Estimates, from a fitted model

# ML-estimated forbidden gap [eV]; ML-estimated volume per atom [Å^3]
Cl6 Cr1 Cs2 K1: 2.78 30.0
Hg6 O7 Te5: 1.91 21.7
Ce0.9Tb0.1SF: 2.03 18.56
Cl6 Fe1 Na1 Rb2 (Fm-3m): 2.22 26.2
Fd-3m Ho2Mn1.92Co0.08O7: 1.69 11.02
Cr1 Ho1 Te3: 0.07 27.1
ZnGeSb2: 0.54 28.1
Hg1 Rb2 Se2: 2.63 36.0